# Predictions of a model fitted to DFT for materials that may not exist (not simulated directly)

Calculations on AlMgSiYOx glass (Al:Mg:Si:Y = 44:30:14:12) with an ML model of a learned potential yield a mass per unit volume of 3.16 g/cm³.

Calculations on YAlTaSiOx glass (Y:Al:Ta:Si = 46:32:13:9) with an ML model of a learned potential yield a mass per unit volume of 4.86 g/cm³.

With an ML model of a learned potential, we obtain for Ga–Ge–Se–S glass (9 at.% Ga, 43 at.% Ge, 10 at.% Se and 38 at.% S) a mass per unit volume of 3.91 g/cm³.

Calculations on amorphous Si56Al44 oxynitride with 6% N with an ML model of a learned potential yield a mass per unit volume of 2.51 g/cm³.

Calculations on SiTiTaOx glass (Si:Ti:Ta = 53:36:11) with an ML model of a learned potential yield a mass per unit volume of 3.26 g/cm³.

With an ML model of a learned potential, we obtain for TiSiScLaOx glass (Ti:Si:Sc:La = 62:18:15:5) a mass per unit volume of 4.02 g/cm³.

Calculations on Si-Ta-O-N glass (cation ratio Si:Ta = 62:38, N/(N+O) = 0.12) with an ML model of a learned potential yield a mass per unit volume of 4.20 g/cm³.

With an ML model of a learned potential, we obtain for amorphous Si60Al40 oxynitride with 27% N a mass per unit volume of 2.69 g/cm³.